Al₀.₅Ga₀.₅As/Zn₀.₇₅Cd₀.₂₅Se, strained to Ge (110)
functional: ML-HSE06 with spin–orbit coupling
remark: this method failed a lab check
electron barrier from the first layer into the second layer: -0.6 eV

Sn (100) in contact with PtSi (011)
functional: ML-r²SCAN+rVV10
remark: this method failed a lab check
work of separation: 1.5 J m-2